Q: What does ML-DFT (r2SCAN) give for ordered Ba0.375Sr0.125Ca0.5 [No. 139]?
A: The modulus of elasticity in shear is 6.6 GPa.

Q: What does ML-r²SCAN+rVV10 give for SnRb5As2P [No. 14]?
A: The modulus of elasticity in shear is 8.9 GPa.